Properties predicted by machine learning for materials that may not exist (not simulated directly)

formula	space group	case	theory	isotopically pure lattice thermal conductivity [W/(m K)]
CeAuSeI$_4$	Pbca, No. 61	temp. 300 K	ML-r2SCAN+rVV10	0.43